1. orthorhombic Ag2TeO4 (Pbam), at 300 K: ML-DFT (r2SCAN) isotopically pure lattice thermal conductivity 2.06 W/(m K)
2. tetragonal FrLiWO4 (I-4), at 300 K: ML-r2SCAN+U isotopically pure lattice thermal conductivity 0.97 W/(m K)
3. rhombohedral Ba3Y4O9 (R-3), at 300 K: ML-DFT (r2SCAN) isotopically pure lattice thermal conductivity 2.01 W/(m K)
4. monoclinic Ba5MgSe6 (C2/m), at 300 K: ML-r2SCAN+rVV10 isotopically pure lattice thermal conductivity 1.46 W/(m K)